Estimates from a network trained on simulations for real and hypothetical materials (not first-principles results).

formula	space group	case	theory	remark	result
Ta₃N₅(001) [Cmcm] on top of CaGa₂As₂(10-14) [R-3m]	-	-	ML-r2SCAN+rVV10	this method failed a lab check	work of separation 1.36 J/m²
amorphous Hf75Ag25 oxide	-	-	ML-r2SCAN meta-GGA	a learned potential made the glass	static dielectric constant 19.6
RaMn₂O₃(010) slab	#71	from the bulk band edges	ML-HSE06 hybrid DFT	-	ionization energy 3.94 eV
Ag(111) on MgSiN2(100) (β-NaFeO2 structure)	-	-	ML-r2SCAN+rVV10 with HSE06 band edges	-	n-type SBH 3.44 eV
RbSiAsTe(10-10) slab	#186	from the bulk band edges	ML-r2SCAN+rVV10	-	ionization energy 3.64 eV
BaSrAs4	Pm	As migration by the vacancy mechanism, charge: -3, path: the easiest	ML-r2SCAN+rVV10 on a learned potential's paths	-	diffusion barrier 0.68 eV
Sr₂La₃Pt₂O₁₀	#6	-	ML-r2SCAN+U	-	effective mass of electrons 4.4 m_0
HfZr₂Ni₃PdAs₄	#6	-	ML-r2SCAN meta-GGA	-	ωp 1.00 eV
Au₄SnO₈	#12	calculated at 300 K	ML-r2SCAN meta-GGA	-	isotopically pure lattice thermal conductivity 15.3 W/m·K
β-Ga₂O₃/β-(Al₀.₇₅Ga₀.₂₅)₂O₃ heterojunction (substrate: β-Ga₂O₃(−201))	-	-	an ML model of a dielectric-dependent hybrid + SOC	this method failed a lab check	conduction band lineup (β-Al₁.₅Ga₀.₅O₃ measured from β-Ga₂O₃) 1.21 eV
Y₃Sc₇In₁₀Cu₇Ir₉	#164	-	ML-r2SCAN meta-GGA	-	estimated energy gap 0.00 eV
Ta-terminated TaB₂(0001) (aluminium diboride type)/In(101) interface	-	-	ML-r2SCAN+rVV10	this method failed a lab check	work of separation 3.17 J/m²
Ca₂Pd₅Ga₅	#47	-	ML-r2SCAN meta-GGA	-	shear modulus G 47.7 GPa
Cs₂Al₃InRhSe₉	#5	-	ML-r2SCAN+rVV10	-	estimated energy gap 0.35 eV
a-Be₀.₉Zr₀.₁O₁.₁ gate dielectric on Si	-	-	ML-r2SCAN with hybrid band edges	a learned potential made the glass; this method failed a lab check	conduction band lineup (Be₀.₉Zr₀.₁O₁.₁ measured from Si) 2.36 eV
BaYNi₄P₄	#123	-	ML-r2SCAN meta-GGA	-	ωp 4.14 eV